Properties predicted by machine learning for known or invented materials.

## melt-quenched amorphous Se52Te27Ge21
ML-r2SCAN+rVV10 results
remark: a learned potential made the glass
formation energy: -0.08 eV per atom

## (20-23) TiTa2W2B4C3 surface (space group P-6m2)
ML-DFT-PBEsol results
surface formation energy: 3.71 J/m²

## P12H8N4Ga2O14 (space group C2/c)
ML-r2SCAN+rVV10 results
estimated band-gap energy: 3.68 eV

## FrGeAt3 (space group Cm)
ML-DFT (r2SCAN) results
electronic dielectric constant: 8.3

## Sc5Ta2N8 (space group P4/mmm)
ML-DFT (r2SCAN) results
estimated band-gap energy: 0.00 eV

## ScGe3N4 (space group Pm-3m)
ML-DFT-PBEsol results
room-temperature resistivity: 20.3 μΩ-cm

## Ni(001)/SrF2(110) (fluorite structure)
ML-r2SCAN+rVV10 with HSE06 band edges results
n-type SBH: 3.69 eV

## Pt(001)/LaGaO3(010) (orthorhombic perovskite structure)
ML-r2SCAN+rVV10 with HSE06 band edges results
n-type SBH: 3.30 eV